Predictions of a model fitted to DFT (not calculations):

Calculations on PaSc2C2 (P-3m1) with ML-r2SCAN meta-GGA yield a shear modulus of 55 GPa.
Calculations on CsZr2As3O12 (P2_13) with ML-r2SCAN meta-GGA yield a bulk elastic modulus of 80 GPa.
With ML-r2SCAN meta-GGA, we obtain for Au3AlSn2 (Pm) an estimated E_g of 0.00 eV.
Calculations on Mg2Sn(BO3)2F2 (I41/amd) with ML-r2SCAN meta-GGA yield a m_h* of 7.4 mₑ.
Calculations on silicon strontium tantalum aluminum oxynitride glass (Sr/(Si+Sr+Ta+Al) = 0.39, Ta/(Si+Sr+Ta+Al) = 0.09, Al/(Si+Sr+Ta+Al) = 0.08, N/(N+O) = 0.23) with ML-r2SCAN meta-GGA (remark: a learned potential made the glass) yield an estimated bandgap energy with band tails included of 3.25 eV.
With ML-r2SCAN meta-GGA, we obtain for scheelite ErVO4 a static k value of 15.6.
Calculations on La6NbCo4Ge3P3Rh7 (C2/c) with ML-r2SCAN meta-GGA yield a bulk elastic modulus of 126 GPa.
With ML-r2SCAN meta-GGA, we obtain for a (101) slab of AgGeAsSe3 (Cc) an ionization potential (IP) of 5.30 eV.
With ML-r2SCAN meta-GGA, we obtain for RuV12 (Im-3) a bulk elastic modulus of 206 GPa.
Calculations on GaP (001) with an YAu overlayer with ML-r2SCAN meta-GGA yield an interfacial energy of -0.47 J/m2.
With ML-r2SCAN meta-GGA, we obtain for CaLaRuSn (Pnma) an estimated E_g of 0.00 eV.
Calculations on a (11-1) slab of Hf2Ti4GaSe (P2) with ML-r2SCAN meta-GGA yield a surface energy σ of 1.80 J/m2.